Rough figures, taken from calculations and perturbed at random

With approximate HSE06, we obtain for the Al_Hf substitutional defect directly beside the Sr_Hf substitutional defect in polar orthorhombic HfO2 (remark: the host may rearrange around Al_Hf–Sr_Hf(0); the host may rearrange around Al_Hf–Sr_Hf(-1)) a 0/-1 level relative to the VBM of 0.36 eV.